Estimated by a model fitted to DFT

Formula	Symmetry	Case	Functional	Result
wurtzite GaN	-	Mn replacing a Ga atom next to interstitial Mn	ML-predicted HSE06	neutral binding energy 2.23 eV
C-type Y2O3	-	complex of Zr substituting for Y and an extra, interstitial K atom	ML-estimated HSE06	stabilization energy of the pair in Zr_Y(+1) + K_i(+1) → Zr_Y–K_i(+2) -0.07 eV
anatase TiO2	-	nearest-neighbor pair of the Ti vacancy and B at a Ti site	ML-estimated HSE06	binding energy of the complex formed via B_Ti(0) + v_Ti(0) → B_Ti–v_Ti(0) 0.88 eV
beta-Ga2O3	-	Cl on the O sublattice as a nearest neighbour of a single Sr atom replacing Ga	surrogate HSE06	pair binding energy (Cl_O(+1) + Sr_Ga(+1) → Cl_O–Sr_Ga(+2)) 0.11 eV
alpha-quartz SiO2	-	Te_O-N_i complex	ML-predicted HSE06	fixed-charge binding energy for Te_O(0) + N_i(-1) → Te_O–N_i(-1) 0.57 eV
hexagonal La2O3	P-3m1	P on La's site next to a vacancy of La	ML-predicted HSE06	binding energy (positive if they attract) (P_La(+2) + v_La(-3) → P_La–v_La(-1)) 1.16 eV
diamond-cubic Ge	Fd-3m	bismuth replacing a germanium atom next to a chlorine atom occupying a germanium site	estimated HSE06	pair binding energy at total charge +2 0.91 eV
monoclinic HfO2	P21/c	Be on Hf's site next to Zr on Hf's site	surrogate HSE06	binding energy (positive if they attract) (between neutral defects) 0.14 eV